{"formula": "AuAgO2", "sg": "P21/c, No. 14", "case": "N_O", "xc": "ML-HSE06", "remark": "further charges may be stable", "acceptor level (0/−1) below Ec [eV]": 0.6}
{"formula": "CH3OSCl", "sg": "P21/c, No. 14", "case": "As_O", "xc": "ML-r2SCAN with HSE06 band edges", "remark": "further charges may be stable", "acceptor level (0/−1) below Ec [eV]": 1.3}
{"formula": "AgCaP", "sg": "Fdd2, No. 43", "case": "Vac_Ca", "xc": "ML-HSE06", "remark": "further charges may be stable", "acceptor level (0/−1) below Ec [eV]": 0.5}
{"formula": "InSe", "sg": "P63/mmc", "case": "P on Se's site", "xc": "ML-HSE06", "remark": "further charges may be stable", "acceptor level (0/−1) below Ec [eV]": 1.0}